Ba4ZnIr3O12 [P-1] was studied in ML-r2SCAN+U, where its single-crystal elastic constant C13 equals 84 GPa.
Sr3Al4Ni5Ge3Au3 [Cmc2_1] was studied in ML-DFT-r2SCAN, where its single-crystal elastic constant C13 equals 66 GPa.